Within ML-r2SCAN+rVV10, orthorhombic Ga4Na12Br3Cl21 (Pmn2_1, no. 31) is found to have a hole mass of 10.7 m₀.
Within ML-RPBE, the (010) surface of ZnMgPt2O6 (Cmmm) is found to have a RPBE adsorption energy of H of -0.81 eV.
An isolated Hf impurity in Rh was studied in ML-DFT-r2SCAN, where its enthalpy of dissolution of the solute from its elemental form equals -2.62 eV.
amorphous Ge58Fe25Zr17 oxide was studied in ML-DFT-r2SCAN (remark: a learned potential made the glass), where its static dielectric constant ε0 equals 10.0.
Within ML-DFT-PBEsol, monoclinic Hf3PtSr2 (Cm, no. 8) is found to have a room-temperature resistivity of 88 uOhm cm.
N_S in hexagonal Ba6Ge4Te5S7 (P6_3cm, no. 185) (growth conditions most conducive to defect formation) was studied in ML-r2SCAN+rVV10 with HSE06 band edges (remark: further charges may be stable), where its midgap formation energy equals 2.57 eV.
A vanadium-for-Ag substitution in tetragonal In2AgPSe2 (I-4m2, no. 119) (growth conditions most conducive to defect formation) was studied in ML-r2SCAN+rVV10 with HSE06 band edges (remark: further charges may be stable), where its midgap formation energy equals 1.06 eV.
Within ML-r2SCAN+rVV10, a (0001)-oriented rhombohedral Sb2TeS2 surface (R-3m, no. 166) is found to have an IP of 5.85 eV.